Predictions of a model fitted to DFT (not calculations):

Crystal	Space group	Theory	Remark	Highest-frequency Γ mode without LO–TO splitting [cm^-1]
orthorhombic Fe3Nb2O16Te3V2	Fmm2	ML-r2SCAN+U	without LO-TO splitting	878